Estimated by a model fitted to DFT

Formula  Symmetry  System  Theory  Result
Ge-I  -  K_i interstitial beside Bi at a Ge site  surrogate HSE06  binding energy associated with Bi_Ge(+1) + K_i(+1) + 2 e⁻ → Bi_Ge–K_i(0) 0.02 eV
alpha-Al2O3  R-3c  Hf_Al substitution next to tin on the aluminum site  surrogate HSE06  binding energy of the pair in charge state 0 1.55 eV
4H-SiC  -  S on the C sublattice adjacent to Ru substituting for C  surrogate HSE06  energy released by the reaction Ru_C(-1) + S_C(+1) → Ru_C–S_C(0) 1.01 eV
wurtzite AlN  -  nearest-neighbour configuration of substitutional Sn on the Al site and a single N vacancy  ML-HSE06  energy lowering upon pairing, Sn_Al(0) + v_N(0) → Sn_Al–v_N(0) 3.15 eV
Si-I  -  oxygen substituting for silicon next to a C_i interstitial  surrogate HSE06  binding energy of the complex formed via O_Si(+1) + C_i(0) → O_Si–C_i(+1) 2.76 eV
wurtzite ZnO  -  Ta_Zn-H_i pair  ML-HSE06  binding energy (positive if they attract) (Ta_Zn(+1) + H_i(+1) + 2 e⁻ → Ta_Zn–H_i(0)) -0.3 eV
polar orthorhombic HfO2  -  C_Hf-Nb_Hf pair  ML-predicted HSE06  binding energy for C_Hf(0) + Nb_Hf(+1) → C_Hf–Nb_Hf(+1) 0.72 eV
monoclinic ZrO2  P21/c  Ag on Zr's site next to a vacancy of Zr  ML-HSE06  binding energy (positive if they attract) (between neutral defects) 1.07 eV
HfZrO4  Pc  B_Zr substitutional defect adjacent to La on the Hf sublattice, an ordered alloy  ML-HSE06  fixed-charge binding energy for B_Zr(0) + La_Hf(0) → B_Zr–La_Hf(0) 1.68 eV
monoclinic Ga2O3  -  interstitial Fe atom in the first coordination shell of the Sn_Ga substitutional defect  ML-estimated HSE06  neutral binding energy 0.01 eV
hexagonal La2O3  -  Cu_i defect next to one La atom in an interstitial position  surrogate HSE06  binding energy for Cu_i(-1) + La_i(-1) → Cu_i–La_i(-2) 0.61 eV
wurtzite GaN  -  interstitial C next to interstitial Ga  ML-HSE06  defect-pair binding energy for C_i(0) + Ga_i(+1) → C_i–Ga_i(+1) 2.34 eV
cassiterite (SnO2)  -  Al substituting for Sn paired with substitutional Zr on the Sn sublattice  ML-predicted HSE06  binding energy for Al_Sn(0) + Zr_Sn(0) → Al_Sn–Zr_Sn(0) 0.21 eV
bixbyite In2O3  -  beryllium in place of one indium atom next to beryllium replacing an indium atom  estimated HSE06  binding energy (positive if they attract) (between neutral defects) 0.96 eV
α-quartz SiO2  -  Ca at a site normally held by Si and the Ge_Si substitutional defect side by side  surrogate HSE06  equilibrium binding energy at the valence band's top 0.32 eV
MgO  Fm-3m  complex of substitutional nitrogen on the oxygen sublattice and zinc in place of one magnesium atom  ML-HSE06  binding energy of the pair in charge state +3 0.74 eV
orthorhombic Si2N2O  -  Zr occupying one Si site directly beside Te occupying one N site  ML-HSE06  charge-neutral pair binding energy 1.39 eV
beta-Si3N4  -  In_Si substitution next to an oxygen atom occupying a nitrogen site  surrogate HSE06  binding energy, neutral complex from neutral partners 5.13 eV
tetragonal SrTiO3  I4/mcm  F on O's site next to Li on Ti's site  ML-estimated HSE06  defect-pair binding energy for F_O(+1) + Li_Ti(-3) → F_O–Li_Ti(-2) 0.36 eV
bixbyite Y2O3  -  chlorine in place of one oxygen atom paired with gallium on the oxygen site  surrogate HSE06  association energy for Cl_O(+1) + Ga_O(-1) → Cl_O–Ga_O(0) 0.84 eV
InGaZnO4  P2/m  1NN complex of a single K interstitial with a single Mg atom replacing Zn, an ordered alloy  ML-estimated HSE06  binding energy (positive if they attract) (Mg_Zn(0) + K_i(+1) → Mg_Zn–K_i(+1)) 0.03 eV
In0.5Ga0.5As, with In and Ga in alternate (001) planes (the real alloy is mostly random)  -  Sn on In's site next to interstitial Be  surrogate HSE06  binding energy of the pair in charge state +1 -0.17 eV
C  Fd-3m  copper at a carbon site paired with a nickel atom at an interstitial site  surrogate HSE06  pair binding energy (Cu_C(-2) + Ni_i(0) → Cu_C–Ni_i(-2)) 2.9 eV
2H-WSe2  -  single F interstitial in the first coordination shell of N on the Se sublattice  estimated HSE06  energy gain upon N_Se(0) + F_i(-1) → N_Se–F_i(-1) 0.17 eV